- Gd6WO12 in R-3: ML-r2SCAN meta-GGA me* 7.8 m_e
- Ca0.5Pb0.5Zr0.5Hf0.5O3/LaY0.5Al0.5O3 interface, pseudomorphic on Ba0.5Pb0.5HfO3(001): an ML model of a dielectric-dependent hybrid+SOC (remark: this method failed a lab check) CBM of LaAl0.5Y0.5O3 relative to Ca0.5Pb0.5Zr0.5Hf0.5O3 1.11 eV
- In0.25Al0.75As0.3125P0.6875/GaAs0.3125Sb0.6875 on InP(001): ML-HSE06+SOC (remark: this method failed a lab check) CBM of GaAs0.3125Sb0.6875 relative to In0.25Al0.75As0.3125P0.6875 0.09 eV
- SrMnTe2O8 in P-1: ML-r2SCAN meta-GGA effective mass of holes 11.8 m_e
- Er12Cr3Ni6Ir2Au in P3m1: ML-r2SCAN meta-GGA (remark: 4f levels left out) estimated band gap 0.00 eV
- Ti3PtIr2ZnAl2 in Amm2: ML-r2SCAN meta-GGA Drude plasma energy ħΩ_p 1.90 eV
- TiWNi6 in P4/mmm: ML-r2SCAN meta-GGA ΔEf -0.18 eV atom⁻¹
- RbKPuCl6 in P3112: ML-r2SCAN+rVV10 estimated band gap 1.25 eV
- TaVMn2 in Pmma: ML-r2SCAN meta-GGA shear modulus 95 GPa
- CrTaC in P4/nmm: ML-r2SCAN meta-GGA (remark: without LO-TO splitting) highest Γ-point phonon frequency 712 cm^-1
- cubic Fe (100)/CdI2-type PdTe2 (0001) stack: ML-r2SCAN+rVV10 (remark: this method failed a lab check) ideal work of separation (W_sep) 2.12 J/m²
- amorphous Al56Mg30Si14 oxide: an ML model of a learned potential mass per unit volume 2.79 g/cm3
- glassy silicon-tellurium (19 at.% Si and 81 at.% Te): ML-r2SCAN+D3 (remark: a learned potential made the glass) ΔEf 0.06 eV atom⁻¹
- BiFeF4 in P4/nnc, absolute temperature 300 K: ML-r2SCAN meta-GGA isotopically pure κph 1.99 W/mK
- MnFe2F6 in P42/mnm: ML-r2SCAN+U and HSE06 ion-clamped dielectric constant 2.35
- Cu3Nb2O7 in I4/mmm: ML-r2SCAN meta-GGA intrinsic resistivity at 300 K 94 μΩ-cm
- TaZn2 in P1, (100) surface plane: ML-r2SCAN meta-GGA E_vac − EF 4.40 eV
- LuSbO4 in P2/c, W-for-Sb substitution: ML-DD-RSH-CAM (remark: further charges may be stable) (+/0) level relative to the valence band maximum 4.39 eV
- orthorhombic CrSBr (001) covered by olivine-type BeAl2O4 (100): ML-r2SCAN+rVV10 with HSE06 band edges VBM of BeAl2O4 relative to CrSBr 0.02 eV
- Pb (111)/LaGaO3 (120) stack: ML-r2SCAN+rVV10 with HSE06 band edges Schottky barrier Φn 2.10 eV
- cesium hexabromopalladate(IV) in Fm-3m: ML-r2SCAN+rVV10 direction-averaged phonon thermal conductivity of the isotopically pure crystal at 300 K from the Boltzmann transport equation with r2SCAN 0.67 W/mK
- glassy Al30.2Si6.9Ta1.1O61.8: an ML model of a learned potential mass per unit volume 3.02 g/cm3
- TiSeS in R3m: ML-r2SCAN+rVV10 bulk elastic modulus 38.0 GPa
- amorphous Si0.9Al0.1O1.95 on an InGaAs2 substrate: ML-r2SCAN with hybrid band edges (remark: a learned potential made the glass; this method failed a lab check) conduction-band offset ΔEc (Si0.9Al0.1O1.95 minus InGaAs2) 4.66 eV
- In5Sb in Cmmm, (110) surface plane: ML-r2SCAN meta-GGA E_vac − EF 4.06 eV
- Co3In4Ga3 in Im-3m: ML-r2SCAN meta-GGA shear modulus 43.3 GPa
- Rb2Hf2GaF13 in P-1, (010) surface, from the bulk band edges: ML-HSE06 hybrid DFT ionization energy 9.53 eV
- CsPaTeO6 in Imma, Te migration by the vacancy mechanism, charge: -1, path: the easiest: ML-r2SCAN on a learned potential's paths migration energy 2.64 eV
- Ba2RhZrO6 in P21/c: ML-r2SCAN meta-GGA (remark: without LO-TO splitting) highest Γ-point phonon frequency 775 cm^-1
- LuBe2Zn2GaO7 in P21: ML-r2SCAN meta-GGA orientation-averaged linear expansion coefficient α(300 K) 5.5 ×10⁻⁶ K⁻¹
- InP0.5625As0.4375/Al0.6875In0.3125Sb interface, pseudomorphic on InP(001): ML-HSE06+SOC (remark: this method failed a lab check) VBM of InAs0.4375P0.5625 relative to In0.3125Al0.6875Sb -0.86 eV
- orthorhombic FeAl6 (001) on trigonal Ag2BaS2 (10-11), coincidence cell 3: ML-r2SCAN+rVV10 with HSE06 band edges (remark: this method failed a lab check) Schottky barrier Φn 0.11 eV